| Crystal | Space group | Functional | Elastic constant C66 [GPa] |
|---|---|---|---|
| ScIrF6 | C2/m | ML-r²SCAN+rVV10 | 18.0 |
| tetragonal Nb₃W₂Zr | P4/mmm | ML-DFT (r2SCAN) | 40.3 |
| Sr2ScZrAs4 | P2/m | ML-r²SCAN+rVV10 | 39.2 |
| triclinic CdFr₆Te₄ | P-1 | ML-r²SCAN+rVV10 | 5.2 |
| monoclinic AlLiSe₁₃Y₆Zn₂ | P2₁ | ML-DFT (r2SCAN) | 28.0 |
| monoclinic Bi₆Nb₂O₁₆Ti | C2 | ML-DFT (r2SCAN) | 51.3 |
| tetragonal PdSb₄Y₂ | P-4m2 | ML-r²SCAN+rVV10 | 47.6 |
| triclinic As₄O₁₈Sr₃V₂ | P-1 | ML-DFT (r2SCAN) | 33.5 |
| monoclinic B₁₀CrH₁₁NO₂ | P2₁/m | ML-r²SCAN+rVV10 | 8.9 |
| orthorhombic AuBa₂Ni | Amm2 | ML-DFT (r2SCAN) | 14.4 |
| tetragonal Al₈Mn₃Pt₄S₄Sr | P4/mbm | ML-DFT (r2SCAN) | 49.7 |
| CaAg2InSi4 | I-42m | ML-DFT (r2SCAN) | 29.2 |
| ZrV2PtN | P4/mmm | ML-DFT (r2SCAN) | 105.6 |
| monoclinic Ge₂KMnO₆ | C2/c | ML-r²SCAN+U | 49.1 |
| SrLa2GaP | P4/mmm | ML-r²SCAN+rVV10 | 25.7 |
| tetragonal CoZn₄ | I4/m | ML-DFT (r2SCAN) | 58.9 |
| tetragonal GaGeRh₂Sr | P4/nmm | ML-DFT (r2SCAN) | 48.3 |
| monoclinic Al₂Ge₄Ir | C2/m | ML-DFT (r2SCAN) | 57.7 |
| tetragonal Ga₂IrRu | P4/mmm | ML-DFT (r2SCAN) | 112.4 |
| orthorhombic MgO₃Zn₂ | Imm2 | ML-DFT (r2SCAN) | 33.8 |
| CuB3O4(OH)3 | P21/c | ML-DFT (r2SCAN) | 33.7 |
| Zr4TiCr5 | P4/mmm | ML-DFT (r2SCAN) | 41.3 |
| tetragonal IrLa₂RuSi₂ | P-4m2 | ML-r²SCAN+rVV10 | 104.7 |
| orthorhombic BaCa₂O₅Rh | Immm | ML-DFT (r2SCAN) | 44.6 |